Learned estimates of DFT results for known or invented materials (not simulated directly):

Crystal & Symmetry & Functional & Remark & Result \\
\hline
Sr0.5Ca0.5SnO3/PbTiO3 on AlScO3(001) & - & an ML model of a dielectric-dependent hybrid + spin-orbit coupling & this method failed a lab check & valence band offset of Sr$_{0.5}$Ca$_{0.5}$SnO$_3$ with respect to PbTiO$_3$ -1.97 eV \\
CrNi$_2$O$_6$Zn & Cm, monoclinic & ML-r²SCAN+U & - & estimated band gap 0.24 eV \\
P63/m Ti3Se4(10-10) on Fm-3m GdSb(100) & - & ML-r²SCAN+rVV10 & this method failed a lab check & interfacial work of separation 0.97 J/m2 \\
In3Si4Ge6S2 & P-3m1 & ML-r²SCAN & - & elastic shear modulus 32.6 GPa \\